Values estimated by a neural network for known or invented materials (not calculations):

compound  space group  system  functional  remark  result
Ag2GeTe2S  Cmc21  (100) surface  ML-r²SCAN+rVV10  -  E_vac − E_VBM 5.1 eV
Al2 Ca1 Ni1  P4/mmm  -  ML-r2SCAN  -  shear elastic modulus 44 GPa
Au1 Bi3 Rh4 Sr2  P-4m2  -  ML-r2SCAN  -  plasma frequency 3.2 eV
In2 Si1 Te1  I-42d  vacancy on the Si sublattice (V_Si), in the growth that favours it most  ML-r²SCAN+rVV10 with HSE06 band edges  further charges may be stable  defect formation energy E^f for a mid-gap Fermi level 1.6 eV
Ta56Co22Al11Si11 glass  -  -  ML-r2SCAN  a learned potential made the glass  formation energy relative to the pure elements -0.1 eV/atom
Ga2SiO5  P63/mmc  -  ML-r²SCAN+U  -  effective mass of electrons 0.4 m_0
Pm-3m ScRh3(100) on P42/nmc HfO2(100), fit 2  -  -  ML-r²SCAN+rVV10  this method failed a lab check  W_sep 2.1 J m⁻²
Ga1 Li1 O6 Si2  P21/c  -  ML-r²SCAN and HSE06  -  ε_inf 2.8
Si3N4  P31c  interstitial Si  ML-HSE06  further charges may be stable  donor level (+1/0) above E_v 3.7 eV
Be1 S1  F-43m  -  ML-r²SCAN, quasi-harmonic to first order  -  mean linear thermal expansion coefficient at room temperature from r2SCAN 7 ppm/K
C4 Cs1 S10 Y1  Cm  -  ML-r²SCAN+rVV10  -  bulk modulus 15 GPa
In24Sn10Si66 glass  -  -  ML-r²SCAN+rVV10  a learned potential made the glass  mass density (ρ) 4.7 g/cc